Estimates only: a machine-learned model predicted what each named method would give, and no value below is a calculation or measurement. Some random noise has been added.

Density functional theory with surrogate HSE06 puts the pair binding energy (neutral charge states, negative if unbound) for SiGe, ordered as zinc blende (the real alloy is random) with the F-on-Si substitution sitting right next to a single Sc interstitial at 2.94 eV.
The value we adopt for the surrogate HSE06 association energy (energy released on pairing, with all species neutral) of Au substituting for Ge directly beside the Pt-on-Si substitution in SiGe is 0.49 eV.
For the C4V cluster in silicon after capturing Pd at an interstitial site, the interstitial binding energy (relative to the existing neutral cluster and a distant neutral interstitial, positive if bound) at the surrogate HSE06 level of theory is 1.7 eV.
Here the total binding energy (fully separated minus clustered, neutral charge states throughout) for the vacancy-dopant cluster BiSeV in silicon is given by surrogate HSE06 as 4.4 eV.
For one Ta atom in an interstitial position in the first coordination shell of one Ga atom in place of a host Ge atom in SiGe, surrogate HSE06 gives the pair binding energy (neutral charge states, negative if unbound) as about 1.9 eV.
The predicted pair dissociation energy (energy needed to split the neutral pair into isolated neutral defects) for the Ta_i defect immediately neighbouring the Nb_Ge substitutional defect in SiGe, ordered as zinc blende (the real alloy is random), using surrogate HSE06, is about 1.6 eV.
Here the neutral-pair binding energy for the 1NN complex of substitutional Mg with one Cr atom in an interstitial position in germanium is given by surrogate HSE06 as about 1.8 eV.
For the first-neighbour pair formed by one In atom in place of a host Si atom and N at a site normally held by Si in silicon (remark: all defects neutral), the defect-pair binding energy expected from surrogate HSE06 is 2.44 eV.
For a single Sn2In2V defect in silicon, we find the surrogate HSE06 full dissociation energy (cost of separating the cluster into a vacancy and individual dopants, all neutral) to be 5.00 eV.
Applied to an interstitial Hf atom added to a complex of one vacancy and two P on adjoining lattice sites in germanium, surrogate HSE06 gives the attachment energy (one extra neutral interstitial joining a neutral cluster, positive if bound) as 3.9 eV.
The surrogate HSE06 value of the stepwise interstitial binding energy for the defect in silicon made by adding the W_i defect to the dopant-decorated vacancy Ge3V (remark: all defects neutral) is 3.1 eV.
The value we adopt for the surrogate HSE06 capture energy (drop in energy on adding one neutral interstitial to the neutral cluster) of the defect in germanium made by adding an interstitial Cr atom to the SV complex is 2.99 eV.
